{"formula": "ZnZrO3", "sg": "R-3", "xc": "ML-r²SCAN+rVV10", "mean lattice thermal conductivity with one isotope of each element at 300 K by the Boltzmann equation in r2SCAN [W/(m K)]": 4.3}
{"formula": "CrDy3O6", "sg": "P2", "case": "temp. 300 K", "xc": "ML-r2SCAN meta-GGA", "isotopically pure lattice thermal conductivity [W/(m K)]": 7.3}
{"formula": "Bi2PrO4At", "sg": "P4/mmm", "case": "temp. 300 K", "xc": "ML-r2SCAN meta-GGA", "isotopically pure lattice thermal conductivity [W/(m K)]": 4.5}
{"formula": "Pb3Mo2MnO12", "sg": "P-1", "xc": "ML-r2SCAN meta-GGA", "mean lattice thermal conductivity with one isotope of each element at 300 K by the Boltzmann equation in r2SCAN [W/(m K)]": 0.93}
{"formula": "WBi5Ag18Se18", "sg": "P1", "case": "temp. 300 K", "xc": "ML-r2SCAN meta-GGA", "isotopically pure lattice thermal conductivity [W/(m K)]": 0.301}
{"formula": "Sn5SeS4", "sg": "Cmc2_1", "case": "temp. 300 K", "xc": "ML-r2SCAN meta-GGA", "isotopically pure lattice thermal conductivity [W/(m K)]": 1.50}
{"formula": "NaBa3SrSiS4", "sg": "I-4", "case": "at 300 K", "xc": "ML-r2SCAN meta-GGA", "isotopically pure lattice thermal conductivity [W/(m K)]": 1.86}
{"formula": "Co3UNa7F18", "sg": "C2", "case": "temp. 300 K", "xc": "ML-r²SCAN+U", "isotopically pure lattice thermal conductivity [W/(m K)]": 1.20}
{"formula": "TaYLa2O7", "sg": "Cmcm", "xc": "ML-r2SCAN meta-GGA", "mean lattice thermal conductivity with one isotope of each element at 300 K by the Boltzmann equation in r2SCAN [W/(m K)]": 3.3}
{"formula": "Mg3Lu2O6", "sg": "C2/c", "case": "temp. 300 K", "xc": "ML-r2SCAN meta-GGA", "isotopically pure lattice thermal conductivity [W/(m K)]": 5.1}
{"formula": "AgBSe2", "sg": "Cc", "case": "temp. 300 K", "xc": "ML-r²SCAN+rVV10", "isotopically pure lattice thermal conductivity [W/(m K)]": 0.62}
{"formula": "MgCaBaNP", "sg": "Cmc2_1", "case": "temp. 300 K", "xc": "ML-r²SCAN+rVV10", "isotopically pure lattice thermal conductivity [W/(m K)]": 4.0}
{"formula": "Al6Mg4O12S", "sg": "I-43m", "case": "temp. 300 K", "xc": "ML-r2SCAN meta-GGA", "isotopically pure lattice thermal conductivity [W/(m K)]": 19.3}
{"formula": "Zn7Be3Si3Ge3SO18", "sg": "P-43n", "case": "temp. 300 K", "xc": "ML-r2SCAN meta-GGA", "isotopically pure lattice thermal conductivity [W/(m K)]": 9.9}
{"formula": "Sb6S7", "sg": "P2_1/m", "xc": "ML-r2SCAN meta-GGA", "mean lattice thermal conductivity with one isotope of each element at 300 K by the Boltzmann equation in r2SCAN [W/(m K)]": 0.77}
{"formula": "Ni6Li5Ba4SeO17", "sg": "P1", "case": "temp. 300 K", "xc": "ML-r2SCAN meta-GGA", "isotopically pure lattice thermal conductivity [W/(m K)]": 2.43}